Surrogate-model predictions for real and hypothetical materials.

the NaLu2Fe9(01-12) surface (#166) was studied in ML-r²SCAN, where its workfunction equals 3.50 eV. Within ML-r²SCAN, the ordered Zr0.5Ti0.5Fe2(01-12) surface (#164) is found to have a workfunction of 3.92 eV.